Surrogate-model predictions

TmAu(111) on LiGa(110) by estimated r2SCAN+rVV10 -> interfacial work of separation 1.9 J m-2
KCl(110) on HgCdO2(100) by estimated r2SCAN+rVV10 -> interfacial work of separation 0.6 J m-2
Lu2O3(110) on cubic ZrO2(110) by estimated r2SCAN+rVV10 -> interfacial work of separation 3.2 J m-2
PtSn(10-10) on ZrSi2(021) by estimated r2SCAN+rVV10 -> interfacial work of separation 1.9 J m-2
NiSb(10-11) on CuGaS2(110) by estimated r2SCAN+rVV10 (remark: this method failed a lab check: work of separation) -> interfacial work of separation 1.3 J m-2
Tb(10-11) on ZnGeN2(100) by estimated r2SCAN+rVV10 (remark: this method failed a lab check: work of separation) -> interfacial work of separation 3.2 J m-2
Ir2Si(001) on MgNb2O6(100) by estimated r2SCAN+rVV10 (remark: this method failed a lab check: work of separation) -> interfacial work of separation 1.2 J m-2
hexagonal Si3N4(10-10) on PbS(111) by estimated r2SCAN+rVV10 -> interfacial work of separation 2.2 J m-2
interface between RuAl(110) and TiB(210) (FeB structure) by estimated r2SCAN+rVV10 (remark: this method has passed no lab check, and failed one on pairs that react) -> interfacial work of separation 4.6 J m-2
K(110) on Lu2WO6(101) by estimated r2SCAN+rVV10 (remark: this method failed a lab check: work of separation) -> interfacial work of separation 0.9 J m-2
Mo5Si3(110) on wurtzite CuI(11-20) by estimated r2SCAN+rVV10 (remark: this method failed a lab check: work of separation) -> interfacial work of separation 1.5 J m-2
Fdd2 Y3Ge5(010) on Cmcm InVO4(010) by estimated r2SCAN+rVV10 (remark: this method failed a lab check: work of separation) -> interfacial work of separation 2.3 J m-2
Nd2O3(0001) on Sr4As2O(001) by estimated r2SCAN+rVV10 -> interfacial work of separation 0.7 J m-2
P42/mnm RuO2(100) on Fd-3m YPt2(110) by estimated r2SCAN+rVV10 -> interfacial work of separation 3.1 J m-2
Au(111) on V6C5(0001) by estimated r2SCAN+rVV10 -> interfacial work of separation 3.1 J m-2
Pm-3m ScRh3(100) on Fd-3m LaRh2(111) by estimated r2SCAN+rVV10 -> interfacial work of separation 3.4 J m-2